formula  symmetry  theory  result
orthorhombic BaSn2O5  P2_12_12_1  ML-r2SCAN  bulk modulus 106 GPa
film of orthorhombic Nb2B3(010) on rhombohedral AlF3(01-12)  -  ML-r2SCAN+rVV10  interfacial dipole shift -1.70 eV
orthorhombic Mn2Tl3RhO8  Pnma  ML-r2SCAN+U  maximum atomic magnetic moment μ_max 3.26 μ_B
BaNiIrP  P4/nmm  ML-r2SCAN  E_coh with spin-orbit coupling 4.88 eV per atom